Predictions of a model fitted to DFT for known or invented materials

| Formula | Space group | System | Method | Tr(κL)/3 of the isotopically pure material at 300 K (BTE, r2SCAN functional) [W m-1 K-1] |
|---|---|---|---|---|
| LuAlO3 | R-3c | temperature: 300 | ML-r2SCAN meta-GGA | 5 |
| Na₃AuRu₄O₁₂ | R3 | - | ML-r2SCAN meta-GGA | 4 |
| Ag₂BeGeS₄ | I-4 | temperature: 300 | ML-r2SCAN meta-GGA | 1.0 |
| SnIrTe | P2₁ | temperature: 300 | ML-r2SCAN meta-GGA | 12 |